Surrogate-model predictions

crystal; system; functional; remark; location of ε(0/-1) above the valence band edge [eV]
4H-SiC; interstitial C next to interstitial Cu; ML-predicted HSE06; shallow levels aren't counted; 2.07